Estimated by a model fitted to DFT

With surrogate r2SCAN+rVV10, we obtain for a monoclinic TaSe3(001)/monoclinic AlWO4(20-1) junction (remark: this method failed a lab check: work of separation) a W_sep of 0.3 J m-2.